{"compound": "(11-20) Pd3Mo2Si3 surface", "space_group": "P6_3/mcm", "method": "ML-DFT (r2SCAN)", "WF [eV]": 4.8}
{"compound": "(01-12) HfScCTi surface", "space_group": "P-3m1", "method": "ML-DFT (r2SCAN)", "WF [eV]": 3.5}
{"compound": "TbAuGa2", "space_group": "Pnma", "system": "(001) surface", "method": "ML-DFT (r2SCAN)", "WF [eV]": 3.9}
{"compound": "(11-21) NbIrIn surface", "space_group": "P-62m", "method": "ML-DFT (r2SCAN)", "WF [eV]": 4.5}
{"compound": "(130) La6AgGa2 surface", "space_group": "Immm", "method": "ML-DFT (r2SCAN)", "WF [eV]": 3.0}
{"compound": "(110) Sc7V16Ga7GeN8 surface", "space_group": "Cmcm", "method": "ML-DFT (r2SCAN)", "WF [eV]": 3.7}
{"compound": "Y4PTe3", "space_group": "Cmmm", "system": "(221) surface", "method": "ML-r2SCAN+rVV10", "WF [eV]": 3.0}
{"compound": "(001) Y2Co3Rh5 surface", "space_group": "C2/c", "method": "ML-DFT (r2SCAN)", "WF [eV]": 3.9}
{"compound": "HfMnP", "space_group": "Pnma", "system": "(100) surface", "method": "ML-DFT (r2SCAN)", "WF [eV]": 3.9}
{"compound": "(111) Sc4MgCu3 surface", "space_group": "Pmmm", "method": "ML-DFT (r2SCAN)", "WF [eV]": 3.3}
{"compound": "(10-10) Y3Ru3Sn2B surface", "space_group": "P-62m", "method": "ML-DFT (r2SCAN)", "WF [eV]": 3.5}
{"compound": "(010) NbVW14 surface", "space_group": "Cmmm", "method": "ML-DFT (r2SCAN)", "WF [eV]": 4.8}
{"compound": "(0001) Ti2CP surface", "space_group": "P6_3/mmc", "method": "ML-DFT (r2SCAN)", "WF [eV]": 5.4}
{"compound": "(01-18) Ir3P2 surface", "space_group": "R-3c", "method": "ML-DFT (r2SCAN)", "WF [eV]": 5.1}
{"compound": "Ru3P4", "space_group": "Pm", "system": "(12-1) surface", "method": "ML-DFT (r2SCAN)", "WF [eV]": 5.0}
{"compound": "Ca2FeIr3", "space_group": "R-3m", "system": "(11-23) surface", "method": "ML-DFT (r2SCAN)", "WF [eV]": 3.5}